Output of a DFT surrogate for real and hypothetical materials.

Calculations on monoclinic Ni-Ir-Pt-Au compound Ni2IrPtAu2 [No. 12] with ML-DFT-r2SCAN (remark: without LO-TO splitting) yield a maximum zone-center phonon frequency (no LO-TO splitting) of 236 1/cm.
With ML-DFT-r2SCAN, we obtain for amorphous SiO2/HfO2 with an oxide layer of 75% Nb and 25% Y (remark: a learned potential made the glass; this method failed a lab check; the HfO2 is largely crystalline) a threshold voltage shift of -0.183 V.
Calculations on amorphous AgTeSe (atomic ratio Ag:Te:Se = 20:71:9) with ML-r2SCAN with HSE06's shift (remark: a learned potential made the glass; this method failed a lab check) yield an estimated Tauc optical gap of 0.34 eV.
With ML-r2SCAN+rVV10, we obtain for amorphous Zn80Zr10Ge10 oxide (remark: a learned potential made the glass) an elastic modulus of 93 GPa.
With ML-DFT-r2SCAN, we obtain for tetragonal Al2AuIr2MnTi2 [No. 115] a plasma frequency of 3.14 eV.
Calculations on monoclinic Nb6P2N [No. 12] with ML-DFT-r2SCAN yield a bulk modulus B0 of 229 GPa.
With ML-r2SCAN with HSE06 band edges, we obtain for Zr2Cu/3C-SiC(001) (remark: this method failed a lab check) a barrier height ΦBn of 0.27 eV.
With ML-DFT-r2SCAN, we obtain for orthorhombic barium yttrium oxide(1 1 2) [No. 63] an ionization potential of 4.30 eV.
With ML-r2SCAN+rVV10, we obtain for monolayer HfS2 on TiTe2 an unrelaxed W_sep of 0.25 J/m2.
With an ML model of a dielectric-dependent hybrid + spin-orbit coupling, we obtain for the interface of β-AlGaO3 with β-AlGa0.75In0.25O3 (substrate: β-Sc2O3(001)) (remark: this method failed a lab check) a VBM of β-AlGaO3 relative to β-AlIn0.25Ga0.75O3 of 0.04 eV.
Calculations on a vanadium atom occupying a Ti lattice site in orthorhombic barium tetratitanate [No. 59] (in the growth that favours it most) with ML-r2SCAN with HSE06 band edges (remark: further charges may be stable) yield a formation energy with the Fermi level at midgap of -0.29 eV.
With ML-r2SCAN+rVV10, we obtain for amorphous GaSbTe (atomic ratio Ga:Sb:Te = 46:22:32) (remark: a learned potential made the glass) an elastic modulus of 43.9 GPa.